Output of a DFT surrogate for real and hypothetical materials (not calculations).

* amorphous Si0.89Y0.11O1.945: ML-DFT-HSE06 (remark: a learned potential made the glass) estimated energy gap including band tails 6.13 eV
* amorphous Ta0.39Ti0.37Si0.24OxNy (N/(N+O) = 0.2): ML-DFT-HSE06 (remark: a learned potential made the glass) estimated energy gap including band tails 3.31 eV